Surrogate-model predictions.

Calculations on the Ge(111)–Hf₂Ga interface with ML-r2SCAN yield a γ_int of 0.21 J m-2.

Calculations on the InAlP₂(001)–RuB₂ interface with ML-r2SCAN yield a γ_int of 1.37 J m-2.

Calculations on Pd2Si on c-BN(001) with ML-r2SCAN yield a γ_int of 4.70 J m-2.

With ML-r2SCAN, we obtain for the diamond(110)–YRh₅ interface a γ_int of 3.38 J m-2.

Calculations on the β-Ga₂O₃(100)–NbC interface with ML-r2SCAN yield a γ_int of 0.56 J m-2.

With ML-r2SCAN, we obtain for the Si(001)–PtSn interface a γ_int of 0.41 J m-2.

Calculations on the GaAs(110)–AuCu interface with ML-r2SCAN yield a γ_int of 0.83 J m-2.

Calculations on the GaSb(001)–ScRe₂ interface with ML-r2SCAN yield a γ_int of 0.54 J m-2.

Calculations on the Cd₂SeTe(110)–Eu interface with ML-r2SCAN yield a γ_int of -4.29 J m-2.

Calculations on HfIr3 on Ga2AsP(001) with ML-r2SCAN yield a γ_int of 0.58 J m-2.

Calculations on the GaN(0001)–Fe₂CuGe₂ interface with ML-r2SCAN yield a γ_int of 1.88 J m-2.

Calculations on the H-terminated diamond(001)–IrO₂ interface with ML-r2SCAN yield a γ_int of 1.32 J m-2.

With ML-r2SCAN, we obtain for the CdS(0001̄)–Sn interface a γ_int of 0.29 J m-2.

With ML-r2SCAN, we obtain for the diamond(110)–YZn interface a γ_int of 3.18 J m-2.

Calculations on the SiGe(110)–ErBi interface with ML-r2SCAN yield a γ_int of 0.75 J m-2.

With ML-r2SCAN, we obtain for the CdZnTe₂(001)–TiPdGe interface a γ_int of 0.81 J m-2.

Calculations on the GaP(001)–NbO interface with ML-r2SCAN yield a γ_int of -0.25 J m-2.

With ML-r2SCAN, we obtain for Zr3Si2 on AlN(000-1) a γ_int of 2.14 J m-2.

Calculations on the InGaAs₂(001)–Ru₂P interface with ML-r2SCAN yield a γ_int of 0.95 J m-2.

With ML-r2SCAN, we obtain for Pt2Te3 on 4H-SiC(0001) a γ_int of 0.87 J m-2.

Calculations on the O-terminated diamond(001)–ScZn₁₂ interface with ML-r2SCAN yield a γ_int of -3.21 J m-2.

Calculations on W2B on InAs(001) with ML-r2SCAN yield a γ_int of 1.90 J m-2.

With ML-r2SCAN, we obtain for the O-terminated diamond(001)–Na interface a γ_int of -3.38 J m-2.

Calculations on the Si(001)–IrTe₂ interface, with Ga segregated at the interface with ML-r2SCAN yield a γ_int of 0.52 J m-2.

Calculations on Ru on ZnO(0001) with ML-r2SCAN yield a γ_int of 2.61 J m-2.

Calculations on the ZnO(101̄0)–Pt₃Zn interface with ML-r2SCAN yield a γ_int of 1.33 J m-2.

With ML-r2SCAN, we obtain for the F-terminated diamond(001)–YGa interface a γ_int of -2.91 J m-2.

Calculations on the F-terminated diamond(111)–TiNi₂Ga interface with ML-r2SCAN yield a γ_int of -4.01 J m-2.

Calculations on V2AlC on ZnSe(110) with ML-r2SCAN yield a γ_int of 0.53 J m-2.

Calculations on the Ge(110)–YGa₆ interface with ML-r2SCAN yield a γ_int of 0.25 J m-2.

Calculations on the BP(110)–YGe interface with ML-r2SCAN yield a γ_int of 0.63 J m-2.